Estimated by a model fitted to DFT

Within ML-predicted r2SCAN+rVV10, tetragonal NbAs(101) grown on TaN(101̄0) [P6̄m2] is found to have a W_sep of 1.83 J/m2.
B2 YAg(111) grown on rhombohedral Ni₃C(011̄2) was studied in ML-predicted r2SCAN+rVV10, where its W_sep equals 3.97 J/m2.
Within ML-predicted r2SCAN+rVV10, rhombohedral SrNiF₆(112̄0) grown on rhombohedral NaNO₃(112̄0) is found to have a W_sep of 0.75 J/m2.
Within ML-predicted r2SCAN+rVV10, trigonal Ta₂C(011̄1) grown on tetragonal PdHg(110) is found to have a W_sep of 2.52 J/m2.
Within ML-predicted r2SCAN+rVV10, orthorhombic PtSi(100) grown on hexagonal Hf(101̄1) is found to have a W_sep of 4.17 J/m2.
Pm-3m ScAl3(111) on Pn-3m Cu2O(111) was studied in ML-predicted r2SCAN+rVV10 (remark: this method failed a lab check: work of separation), where its W_sep equals 3.76 J/m2.
Within ML-predicted r2SCAN+rVV10, hexagonal Y₅Ge₃(101̄0) grown on cubic LaRh₂(110) is found to have a W_sep of 3.06 J/m2.
Within ML-predicted r2SCAN+rVV10, orthorhombic Hf₃AlN(001) grown on hexagonal Pd₂Si(0001) is found to have a W_sep of 3.68 J/m2.
Within ML-predicted r2SCAN+rVV10, pyrite-type PdSb₂(110) grown on CsCl-type TmTl(110) is found to have a W_sep of 2.25 J/m2.
Within ML-predicted r2SCAN+rVV10, Co(0001) on a rutile-type SiO₂(110) substrate (remark: this method failed a lab check: a work of adhesion's change between two substrates) is found to have a W_sep of 1.16 J/m2.
Within ML-predicted r2SCAN+rVV10, marcasite-type CuSe₂(010) grown on hexagonal Zr(101̄1) is found to have a W_sep of 4.15 J/m2.
Within ML-predicted r2SCAN+rVV10, TiSi₂(001) [Fddd] grown on 413 MAX phase AlTi₄N₃(0001) is found to have a W_sep of 4.5 J/m2.
Ag(001) on a LaAlO₃(101̄0) substrate was studied in ML-predicted r2SCAN+rVV10 (remark: this method failed a lab check: a work of adhesion's change between two substrates), where its W_sep equals 0.75 J/m2.
Fd-3m MgCu2(100) on P63/mmc Re(10-11) was studied in ML-predicted r2SCAN+rVV10, where its W_sep equals 3.84 J/m2.
cubic BaSnO₃(100) grown on cubic CoCr₂O₄(100) was studied in ML-predicted r2SCAN+rVV10, where its W_sep equals 2.08 J/m2.
cubic Ni₃Ge(111) grown on foordite SnNb₂O₆(100) was studied in ML-predicted r2SCAN+rVV10 (remark: this method failed a lab check: work of separation), where its W_sep equals 0.87 J/m2.